These calculated values have been blurred a little, so none is exact

Task: estimate the approximate HSE06 result for Pt on Si's site next to interstitial Si in diamond cubic Si in Fd-3m (remark: Pt_Si–Si_i(0) has rearranged away from the named sites).
Answer: complex binding energy for total charge 0 3.81 eV

Task: estimate the approximate HSE06 result for the first-neighbour pair formed by substitutional Si on the Al site and a vacancy on the N sublattice in wurtzite AlN.
Answer: binding energy at E_F = mid-gap -0.93 eV

Q: What does approximate HSE06 give for substitutional In on the Cd sublattice next to a H_i interstitial in cubic CdTe?
A: The pair binding energy (In_Cd(+1) + H_i(+1) → In_Cd–H_i(+2)) is -0.62 eV.

Task: estimate the approximate HSE06 result for the Mg_Hf-Si_Hf pair in polar orthorhombic HfO2 (remark: the host may rearrange around Mg_Hf–Si_Hf(0); the host may rearrange around Mg_Hf(0)).
Answer: fixed-charge binding energy for Mg_Hf(0) + Si_Hf(0) → Mg_Hf–Si_Hf(0) 1.7 eV

Task: estimate the approximate HSE06 result for Si on Ga's site next to a vacancy of As in zinc-blende GaAs (remark: Si_Ga–v_As(-1) can rearrange into a lower defect; Si_Ga–v_As can rearrange into a lower defect; v_As can rearrange into a lower defect).
Answer: equilibrium binding energy at the conduction band's bottom 0.56 eV

Task: estimate the approximate HSE06 result for substitutional Ge on the Ga site immediately neighbouring the Ti_Ga substitutional defect in β-Ga2O3 in C2/m.
Answer: charge-neutral pair binding energy -0.42 eV

Task: estimate the approximate HSE06 result for N at a B site next to a H atom at an interstitial site in h-BN.
Answer: binding energy with pair and constituents neutral 2.55 eV

Task: estimate the approximate HSE06 result for F occupying one O site paired with Al on the Mg sublattice at nearest-neighbour distance in rock-salt MgO.
Answer: binding energy (positive if they attract) (Fermi level at the conduction band's bottom) 0.6 eV

Q: What does approximate HSE06 give for interstitial H next to interstitial H in HfSiO4 in I41/amd?
A: The complex binding energy for total charge +2 is -0.07 eV.

Task: estimate the approximate HSE06 result for F in place of one O atom paired with a F atom occupying an O site in alpha-Al2O3.
Answer: association energy for F_O(-1) + F_O(-1) → F_O–F_O(-2) 0.98 eV

Task: estimate the approximate HSE06 result for Y on the Zr sublattice adjacent to a single Al atom replacing Zr in HfZrO4 in Pc (an ordered alloy).
Answer: binding energy (positive if they attract) (between neutral defects) 1.46 eV

Q: What does approximate HSE06 give for Mg on the Si site paired with a vacancy on the Si site in 4H-SiC (remark: Mg_Si–v_Si can rearrange into a lower defect; v_Si can rearrange into a lower defect)?
A: The complex binding energy, Mg_Si(+1) + v_Si(0) → Mg_Si–v_Si(+1) is 1.11 eV.